Surrogate-model predictions

ZnSe, interstitial Sn (Sn_{i}) diffusion, +2 charge state | surrogate r2SCAN | migration barrier: 1.1 eV
ZnO (P63mc), Cr migration by the interstitial mechanism, wurtzite, charge +2 | ML-estimated HSE06 | migration barrier: 1.03 eV
SiO2 (P3221), H migration by the interstitial mechanism, α-quartz, charge +1 | ML-estimated r2SCAN | migration barrier: 0.41 eV
CdTe (F-43m), In migration by the interstitial mechanism, zinc-blende, charge +1 | surrogate HSE06 | migration barrier: 0.89 eV
monoclinic ZrO2 (P2_1/c, monoclinic), interstitial Zn (Zn_{i}) diffusion, neutral | ML-estimated r2SCAN | migration barrier: 2.14 eV
LiTaO3 (R3c), Se migration by the interstitial mechanism, rhombohedral, charge +2 | surrogate HSE06 | migration barrier: 1.64 eV
GaP (F-43m), N migration by the interstitial mechanism, zinc-blende, charge 0 | ML-estimated HSE06 | migration barrier: 1.32 eV
hexagonal La2O3 (P-3m1, trigonal), interstitial Pd (Pd_{i}) diffusion, +2 charge state | estimated HSE06 | migration barrier: 1.12 eV
wurtzite BeO (P6_3mc, hexagonal), interstitial Ti (Ti_{i}) diffusion, +4 charge state | ML-predicted HSE06 | migration barrier: 2.32 eV
LaAlO3 (R-3c), Zr migration by the interstitial mechanism, rhombohedral, charge +2 | surrogate r2SCAN | migration barrier: 1.84 eV
diamond-cubic C (Fd-3m, cubic), interstitial Mo (Mo_{i}) diffusion, +2 charge state | surrogate r2SCAN | migration barrier: 3.06 eV
zinc-blende ZnS (F-43m, cubic), diffusion of Zn-site Sr via Zn vacancies, -2 charge state | ML-r2SCAN | migration barrier: 1.75 eV
AlAs (F-43m), O migration by the interstitial mechanism, zinc-blende, charge -2 | surrogate HSE06 | migration barrier: 2.15 eV
garnet Y3Al5O12 (Ia-3d, cubic), interstitial Ru (Ru_{i}) diffusion, +2 charge state | ML-predicted r2SCAN | migration barrier: 1.41 eV
GaN, interstitial Zr (Zr_{i}) diffusion, +2 charge state | estimated HSE06 | migration barrier: 1.89 eV
β-Ga2O3 (C2/m, monoclinic), interstitial Mo (Mo_{i}) diffusion, +3 charge state | estimated r2SCAN | migration barrier: 1.39 eV
orthorhombic Si2N2O (Cmc2_1, orthorhombic), interstitial Ta (Ta_{i}) diffusion, neutral | ML-HSE06 | migration barrier: 0.94 eV
ZnTe, interstitial Sn (Sn_{i}) diffusion, -2 charge state | ML-predicted HSE06 | migration barrier: 0.88 eV
θ-Al2O3 (C2/m, monoclinic), diffusion of Al-site W via Al vacancies, neutral | ML-estimated HSE06 | migration barrier: 3.01 eV
Si, diffusion of Si-site Re via Si vacancies, +1 charge state | ML-estimated r2SCAN | migration barrier: 2.16 eV
fluorite-type CaF2 (Fm-3m, cubic), interstitial Pt (Pt_{i}) diffusion, +2 charge state | ML-predicted r2SCAN | migration barrier: 2.25 eV
WC-type TaN (P-6m2, hexagonal), diffusion of N-site W via N vacancies | ML-r2SCAN | migration barrier: 4.89 eV
MgO, diffusion of Mg-site B via Mg vacancies, -1 charge state | ML-r2SCAN | migration barrier: 2.13 eV
zircon-type HfSiO4 (I4_1/amd, tetragonal), interstitial vanadium diffusion, neutral | estimated r2SCAN | migration barrier: 0.87 eV
β-Si3N4 (P6_3/m, hexagonal), interstitial Sb (Sb_{i}) diffusion, +3 charge state | estimated r2SCAN | migration barrier: 0.35 eV
Ge (Fd-3m), Te migration by the vacancy mechanism, diamond-cubic, on Ge's site, paired with a vacancy of Ge, charge 0 | estimated HSE06 | migration barrier: 1.21 eV
zinc-blende BAs (F-43m, cubic), interstitial Pd (Pd_{i}) diffusion, neutral | ML-predicted r2SCAN | migration barrier: 0.99 eV
W, diffusion of W-site Mn via W vacancies | ML-estimated r2SCAN | migration barrier: 1.94 eV
rhombohedral YOF (R-3m, rhombohedral), interstitial W (W_{i}) diffusion, neutral | ML-predicted HSE06 | migration barrier: 1.95 eV
GaAs, diffusion of Ga-site Ba via Ga vacancies, -4 charge state | ML-predicted r2SCAN | migration barrier: 2.48 eV
rutile TiO2 (P4_2/mnm, tetragonal), interstitial Ni (Ni_{i}) diffusion, +4 charge state | estimated r2SCAN | migration barrier: 1.89 eV
orthorhombic YF3 (Pnma, orthorhombic), interstitial Cd (Cd_{i}) diffusion, neutral | estimated r2SCAN | migration barrier: 0.6 eV